Machine-learning estimates, not calculations

When the trigonal Ag2F (10-10)/cubic PrCd (100) interface is calculated with ML-predicted r2SCAN+rVV10, the W_sep is 3.13 J/m².
We ran ML-predicted r2SCAN+rVV10 on the tetragonal MnAl (001)/cubic Ag3PO4 (100) interface (remark: this method failed a lab check: work of separation) and found that its W_sep is 2.84 J/m².
When P63/mmc Ti2InN(0001) on P63/mmc K3Bi(10-10) is calculated with ML-predicted r2SCAN+rVV10 (remark: this method failed a lab check: work of separation), the W_sep is 1.08 J/m².
We ran ML-predicted r2SCAN+rVV10 on Pmc21 AlInN2(100) [wurtzite (11-20)] on P21/m ZrSe3(001) and found that its W_sep is 0.47 J/m².
When the cubic TmIn3 (100)/orthorhombic YF3 (010) interface is calculated with ML-predicted r2SCAN+rVV10 (remark: this method failed a lab check: work of separation), the W_sep is 0.62 J/m².
We ran ML-predicted r2SCAN+rVV10 on the orthorhombic NiGe (101)/hexagonal Ru2B3 (10-10) interface and found that its W_sep is 3.52 J/m².
When the tetragonal Mo2N (001)/rhombohedral RbNdSe2 (10-11) interface is calculated with ML-predicted r2SCAN+rVV10 (remark: this method failed a lab check: work of separation), the W_sep is 0.93 J/m².
When the hexagonal Ru (10-10)/orthorhombic RuAl2 (111) interface is calculated with ML-predicted r2SCAN+rVV10 (remark: this method failed a lab check: work of separation), the W_sep is 4.04 J/m².
We ran ML-predicted r2SCAN+rVV10 on the cubic SrPd2 (100)/orthorhombic CaTiO3 (010) interface (remark: this method failed a lab check: work of separation) and found that its W_sep is 1.68 J/m².
We ran ML-predicted r2SCAN+rVV10 on the cubic LaMg3 (110)/rhombohedral PdCoO2 (01-12) interface and found that its W_sep is 3.01 J/m².
We ran ML-predicted r2SCAN+rVV10 on the orthorhombic CaH2 (001)/orthorhombic Cu2ZnSiS4 (010) interface and found that its W_sep is 0.99 J/m².
When the hexagonal Ti3Se4 (10-10)/rhombohedral RbDyS2 (0001) interface is calculated with ML-predicted r2SCAN+rVV10 (remark: this method failed a lab check: work of separation), the W_sep is 0.65 J/m².
When the hexagonal Ti3AlC2 (0001)/cubic PdCu3 (111) interface is calculated with ML-predicted r2SCAN+rVV10, the W_sep is 4.38 J/m².
When the orthorhombic YGe (001)/tetragonal LaCuOSe (100) interface is calculated with ML-predicted r2SCAN+rVV10 (remark: this method failed a lab check: work of separation), the W_sep is 1.32 J/m².
When the trigonal TiSe2 (0001)/cubic Cu (110) interface is calculated with ML-predicted r2SCAN+rVV10, the W_sep is 1.36 J/m².
We ran ML-predicted r2SCAN+rVV10 on the hexagonal Dy (10-10)/orthorhombic ZrSi2 (021) interface and found that its W_sep is 2.94 J/m².
When P-6m2 WC(11-20) on P42/mnm MgF2(100) is calculated with ML-predicted r2SCAN+rVV10 (remark: this method failed a lab check: work of separation), the W_sep is 0.56 J/m².
We ran ML-predicted r2SCAN+rVV10 on P4/nmm CuMnAs(001) on Pnma SrHfO3(101) (remark: this method failed a lab check: work of separation) and found that its W_sep is 1.42 J/m².
When I-4 Zr3Te(110) on Pm-3m Ni3Si(110) is calculated with ML-predicted r2SCAN+rVV10, the W_sep is 4.98 J/m².
When P63/mmc ZrNi3(0001) on Pm-3m HfRu(111) is calculated with ML-predicted r2SCAN+rVV10, the W_sep is 4.16 J/m².
We ran ML-predicted r2SCAN+rVV10 on the cubic BAs (111)A/tetragonal ScPO4 (100) interface and found that its W_sep is 0.58 J/m².
We ran ML-predicted r2SCAN+rVV10 on the tetragonal RbAgO (110)/cubic PrN (100) interface and found that its W_sep is 0.61 J/m².
When the cubic VH2 (111)/hexagonal Ba4Ta2O9 (0001) interface is calculated with ML-predicted r2SCAN+rVV10 (remark: this method failed a lab check: work of separation), the W_sep is 0.35 J/m².
When the tetragonal YSi2 (001)/tetragonal TaO2 (100) interface is calculated with ML-predicted r2SCAN+rVV10, the W_sep is 1.31 J/m².
We ran ML-predicted r2SCAN+rVV10 on the tetragonal HfH2 (101)/orthorhombic NaMgF3 (010) interface (remark: this method failed a lab check: work of separation) and found that its W_sep is 0.69 J/m².
When the cubic TbMg (100)/cubic YAg (110) interface is calculated with ML-predicted r2SCAN+rVV10, the W_sep is 2.13 J/m².
When the hexagonal V2AlC (0001)/tetragonal Rb2HgO2 (101) interface is calculated with ML-predicted r2SCAN+rVV10 (remark: this method failed a lab check: work of separation), the W_sep is 2.64 J/m².
We ran ML-predicted r2SCAN+rVV10 on Pd (111)/N-terminated ε-Fe2N-structured Ta2N (−12−11) (remark: this method has passed no lab check, and failed one on pairs that react) and found that its W_sep is 3.92 J/m².
We ran ML-predicted r2SCAN+rVV10 on the cubic La2Hf2O7 (110)/trigonal BaSb2O6 (10-11) interface and found that its W_sep is 0.84 J/m².
We ran ML-predicted r2SCAN+rVV10 on TiAl(101) on Si3N4(10−10) (β-silicon nitride structure) (remark: this method failed its lab check) and found that its W_sep is 3.05 J/m².
We ran ML-predicted r2SCAN+rVV10 on the cubic Nb3Te (111)/cubic VTc (111) interface and found that its W_sep is 5.52 J/m².
When P4/mbm V3B2(201) on Pnma NdScO3(100) is calculated with ML-predicted r2SCAN+rVV10 (remark: this method failed a lab check: work of separation), the W_sep is 2.71 J/m².